Surrogate-model predictions (not calculations)

According to ML-hybrid DFT (HSE06), the (2 2 1) surface of Mn3Sn4Bi2O12 (Cmm2) (from the bulk band edges) has an ionization energy of 5.24 eV.